Surrogate-model predictions (not calculations).

| Compound | Space group | Method | Result |
|---|---|---|---|
| tetragonal La<sub>5</sub>Cu<sub>2</sub>Si<sub>4</sub>Ge<sub>2</sub> | P-4m2 | ML-DFT-r2SCAN | Debye temperature (Θ<sub>D</sub>) 322 K |
| cubic Cd<sub>24</sub>Ir<sub>5</sub> | I-43m | ML-DFT-r2SCAN | min(E<sub>non</sub>-FM) − E<sub>FM</sub> 2 meV per magnetic atom |
| triclinic C<sub>20</sub>H<sub>15</sub>OPSe<sub>2</sub> | P-1 | ML-r2SCAN with spin–orbit coupling | linear-in-k valence-band spin-splitting parameter 0.0000 eV Å |
| tetragonal Ti<sub>2</sub>Al<sub>2</sub>IrPtZn<sub>2</sub> | P-4m2 | ML-DFT-r2SCAN | logarithmic derivative of the magnetic moment with respect to volume 2.62 |
| MgGe3Zn3 | Pccn | ML-DFT-r2SCAN | rms band velocity at the Fermi level 7.03 ×10⁵ m/s |
| tetragonal SrRhPdGe<sub>2</sub> | P4/nmm | ML-DFT-r2SCAN | imaginary part of the interband dielectric function at 3 eV 6.75 |
| tetragonal Sr<sub>3</sub>GeO<sub>5</sub> | I4/mcm | ML-r2SCAN with spin–orbit coupling | linear-in-k valence-band spin-splitting parameter 0.0000 eV Å |
| tetragonal Ru<sub>9</sub>Ir<sub>2</sub>Pd | P4/mmm | ML-DFT-r2SCAN | reflectance at a wavelength of 550 nm 76.6 % |